At the ML-r2SCAN level, a (0001)-oriented MgAl2Ge2 surface [P-3m1] shows an E_surf of 0.68 J m-2.
According to ML-r²SCAN+rVV10, a-ZrScHfTiOx (Zr:Sc:Hf:Ti = 52:26:17:5) (remark: a learned potential made the glass) has a per-atom formation energy of -3.71 eV/atom.
At the ML-r²SCAN+U and PBEsol+U level, Ca2MnO4 [I4/mmm] shows an ε_∞ of 6.17.
At the ML-r2SCAN level, a (001)-oriented Zr5NbB3Os2Rh5Br surface [P4mm] shows an E_surf of 0.10 J m-2.